Estimates, from a fitted model

# ML-estimated Young's modulus [GPa]; ML-estimated compression modulus [GPa]; ML-estimated enthalpy of formation ΔH_f [eV per atom]
intermetallic HoV6Pb6 = 146 102 -0.06
cesium phosphide (CsP) = 19.6 16.4 -0.55
intermetallic Ta0.9W0.1 = 208 207 -0.03
triclinic Li2Cu3Ge4O12 [P-1] = 114 81 -1.72
Ho2Zn3Al6 = 140 83 -0.41
C3.8Co9.2 = 216 240 0.09
intermetallic Ta7Co6 = 270 241 -0.23
YbCu4Pd [F-43m] = 121 124 -0.31
hafnium titanium oxide (Hf0.25Ti1.75O4) = 231 188 -3.32
intermetallic Al5Ni4Pd = 178 156 -0.70
zinc titanium iron phosphide (ZnTiFe2P2) = 222 160 -0.73
intermetallic Ti2.07Al2.898Ni0.8772Pt0.1548 = 198 136 -0.58
intermetallic NdCu4Rh = 120 120 -0.27
Ho2CuAl8O16 = 258 192 -3.37
Sn0.5Ge1.5S3 = 38.0 22.5 -0.44
NbTb3O7 = 195 137 -3.63